Machine-learned estimates follow: all values approximate what the named method would give, and none is a calculation or measurement. Some random noise has been added.

Estimated r2SCAN interfacial segregation energy (energy at the preferred interface site, taking the semiconductor interior as zero) for Bi on a host lattice site at the interface that Si(001) forms with ErAs (remark: an idealized interface): -2.4 eV.
Question: For Bi(0001) in contact with C49-type TiSi2(010) across an interface containing an amount of S equivalent to 2.14 ML (remark: not checked against measurements), what is the relaxed interfacial work of separation in estimated r2SCAN? Answer: about 0.1 J/m².
The value we adopt for the estimated r2SCAN interface segregation energy (lowest-energy interface site minus semiconductor bulk site) of substitutional Zn on the Si site at the interface of SiGe(110) with an overlayer of ScSi (remark: an idealized interface) is -0.97 eV.
If you need the relaxed work of separation for the Cu(111)/rock salt-type ZrN(110) interface after the addition of 6.8e14 atoms/cm² of P (remark: this method has passed no lab check, and failed one on pairs that react), estimated r2SCAN+rVV10 gives about 2.1 J/m².
The complex binding energy (sum of the two neutral formation energies minus that of the neutral pair) that estimated HSE06 assigns to a defect pair in 4H-SiC with O occupying one C site next to an extra W atom between lattice sites is about 2.58 eV.
The defect-pair binding energy (all species neutral, positive for attraction) that estimated HSE06 assigns to a defect pair in SiGe with interstitial O next to the Al-on-Ge substitution is 1.11 eV.
If you need the minimum segregation energy (interface minus semiconductor interior, at the most favourable site) for one S atom in an interstitial position at the interface of Ca on SiGe(110) (remark: an idealized interface), estimated r2SCAN gives about -5.2 eV.
For a system consisting of an interface holding 1.50 ML of S between Sr(001) and Zr-ended aluminium diboride-type ZrB2(0001) (remark: this method has passed no lab check, and failed one on pairs that react), the estimated r2SCAN+rVV10 relaxed work of adhesion is 1.0 J/m2.
For one C atom in place of a host Si atom where LaSe meets Si(111) (remark: an idealized interface), the segregation energy expected from estimated r2SCAN is -0.4 eV.
